Al1 Ca1 Li1 Mg1 Se4 (Pca2_1)
functional: ML-GGA-PBEsol
B0: 41.5 GPa

Ge1 Mn1 O4 Sr1 (Pnma)
functional: ML-r2SCAN meta-GGA
B0: 97 GPa

In2AgHC4O12 (P6_3/m)
functional: ML-r2SCAN meta-GGA
B0: 63 GPa

Al2 Cu7 (P-3m1)
functional: ML-r2SCAN meta-GGA
B0: 150 GPa

Cu1 Na2 Nb1 S4 (C2/c)
functional: ML-r²SCAN+rVV10
B0: 25.8 GPa

Hf1 Pd4 Sb4 Tl6 Zr5 (C2)
functional: ML-r2SCAN meta-GGA
B0: 96 GPa

Ba2 Cu3 Dy1 O6 (P-42_1m)
functional: ML-r2SCAN meta-GGA
B0: 107 GPa

Sr2Co2PtN (Immm)
functional: ML-r2SCAN meta-GGA
B0: 86 GPa

Cu4 Hf6 Nb3 Pd3 Zr3 (P321)
functional: ML-r2SCAN meta-GGA
B0: 142 GPa

Cu6 Ge1 In1 (Pmm2)
functional: ML-DFT-LDA
B0: 154 GPa

Al2 Au3 Pd1 (C2/m)
functional: ML-r2SCAN meta-GGA
B0: 143 GPa

Bi1 Mg16 P31 Sn16 (Cmm2)
functional: ML-r2SCAN meta-GGA
B0: 62 GPa